ML estimates for known or invented materials (not first-principles results):

Q: What does ML-r²SCAN+rVV10 give for MgCs2BrCl3 (I4mm, #107)?
A: The CBM effective mass is 0.41 m₀.

Task: estimate the ML-r2SCAN meta-GGA result for the (111) surface plane of La2CrGePd9 (Fm-3m, #225).
Answer: vacuum work function 3.88 eV

Task: estimate the ML model of a dielectric-dependent hybrid+SOC result for the PbTi0.5Zr0.5O3–LaGaO3 heterointerface, coherently strained to (001)-oriented LaScO3 (remark: this method failed a lab check).
Answer: barrier height for holes going from PbZr0.5Ti0.5O3 to LaGaO3 0.92 eV

Task: estimate the ML-r2SCAN meta-GGA result for NbSbO4 (P63mc).
Answer: hole effective mass 1.74 m₀

Q: What does ML-r2SCAN meta-GGA give for the (001) surface plane of Ta2RaO6 (P2_1/c, #14)?
A: The specific surface energy is 0.96 J/m2.

Task: estimate the ML-r²SCAN+U result for CoCl3F4 (P-1) (remark: without LO-TO splitting).
Answer: top zone-centre optical mode 603 cm-1

Task: estimate the ML-r2SCAN meta-GGA result for the (11-20) surface plane of VLa3As2 (P3m1, #156).
Answer: vacuum work function 2.89 eV

Task: estimate the ML-HSE06+SOC result for the Ga0.1875Al0.8125P–AlP heterointerface, coherently strained to (001)-oriented AlAs0.5625P0.4375 (remark: this method failed a lab check).
Answer: barrier height for electrons going from Al0.8125Ga0.1875P to AlP -0.10 eV

Q: What does an ML model of a dielectric-dependent hybrid+SOC give for the β-Al0.5In0.25Ga1.25O3–β-Al1.25In0.5Ga0.25O3 heterointerface, coherently strained to (001)-oriented β-Ga2O3 (remark: this method failed a lab check)?
A: The barrier height for electrons going from β-Al0.5In0.25Ga1.25O3 to β-Al1.25In0.5Ga0.25O3 is 0.24 eV.

Task: estimate the ML-HSE06 hybrid DFT result for a-Se0.85Al0.1Ge0.05 (remark: a learned potential made the glass).
Answer: predicted E_g (without band tails) 2.13 eV

Task: estimate the ML-r²SCAN with HSE06 band edges result for ZrB12 on 4H-SiC(000-1) (remark: this method failed a lab check).
Answer: Schottky barrier height for electrons 1.73 eV

Q: What does ML-r²SCAN+rVV10 give for Au(111) on Co-ended CoSi(111) (FeSi structure) (remark: this method failed a lab check)?
A: The ideal work of separation is 2.52 J/m2.

Q: What does ML-r²SCAN+rVV10 give for NaS3 (Cmcm, #63)?
A: The CBM effective mass is 0.76 m₀.

Q: What does ML-r2SCAN meta-GGA give for KB3O5 (Pna2_1, #33) (remark: without LO-TO splitting)?
A: The top zone-centre optical mode is 1538 cm-1.

Task: estimate the ML-r²SCAN+rVV10 result for P4/nmm HfSiS(001) on I4/mmm Sr2TiO4(001) (remark: this method failed a lab check).
Answer: ideal work of separation 0.41 J/m2

Q: What does ML-r2SCAN meta-GGA give for CY2O4Te (Cm, #8)?
A: The shear modulus is 41.3 GPa.

Task: estimate the ML-r²SCAN+rVV10 result for Ge2SF2 (C2/m, #12).
Answer: CBM effective mass 0.63 m₀

Task: estimate the ML-r²SCAN on a learned potential's paths result for vacancy-mediated Eu self-diffusion in Mg3EuSiN4 (I4_1/a, #88) (ion charge: 1, path: the easiest).
Answer: activation energy for migration 2.19 eV

Q: What does ML-HSE06 on a learned potential's paths give for O hopping between interstitial positions in MoSrON2 (Pmc2_1, #26) (ion charge: -2, path: the easiest)?
A: The activation energy for migration is 0.79 eV.

Task: estimate the ML-r2SCAN meta-GGA result for the (110) surface plane of InRhLa3 (C2/m, #12).
Answer: specific surface energy 0.78 J/m2

Task: estimate the ML-r2SCAN meta-GGA result for an isolated Si solute atom in A15 W.
Answer: solution energy relative to the elemental solute 0.19 eV

Task: estimate the ML-RPBE result for the (0001) surface plane of Ni3N5Si (P3m1, #156).
Answer: RPBE E_ad(CO) -0.40 eV

Q: What does ML-HSE06+SOC give for the Ga0.875In0.125As–Al0.3125Ga0.6875As0.8125Sb0.1875 heterointerface, coherently strained to (110)-oriented Ge (remark: this method failed a lab check)?
A: The barrier height for electrons going from In0.125Ga0.875As to Al0.3125Ga0.6875As0.8125Sb0.1875 is 0.34 eV.

Task: estimate the ML-r2SCAN meta-GGA result for Bi4PoTe4Se (C2/m, #12).
Answer: shear modulus 14.1 GPa

Task: estimate the ML-r²SCAN, quasi-harmonic to first order result for K3AsO3 (P2_13, #198).
Answer: mean linear thermal expansion coefficient at 300 K from r2SCAN 27.3 ppm/K

Q: What does ML-GW (G0W0 from r²SCAN) give for Gd(C2O4)Cl·3H2O (P2_1/c, #14)?
A: The predicted electronic band gap is 6.94 eV.

Task: estimate the ML-r2SCAN meta-GGA result for SnC6As2H18Cl4 (P2_1/c, #14).
Answer: ΔH_f -0.36 eV/atom

Task: estimate the ML-r²SCAN+rVV10 result for pyrite-type PdSb2(100) grown on cubic PmPo(100) (remark: this method failed a lab check).
Answer: ideal work of separation 1.23 J/m2

Q: What does ML-r²SCAN+rVV10 give for amorphous Sr95Mo5 oxide (remark: a learned potential made the glass)?
A: The Young's modulus E is 51.7 GPa.

Task: estimate the ML-r2SCAN meta-GGA result for amorphous In45Si32Fe23 oxide (remark: a learned potential made the glass).
Answer: static dielectric constant 11.1

Task: estimate the ML-r²SCAN+rVV10 result for the (001) surface plane of Au3Pt16GaV12Zr (Pc, #7).
Answer: vacuum work function 4.90 eV

Task: estimate the ML-r²SCAN+rVV10 result for P4/nmm NdSF(001) on P21/c SrBiO3(010) (remark: this method failed a lab check).
Answer: ideal work of separation 1.34 J/m2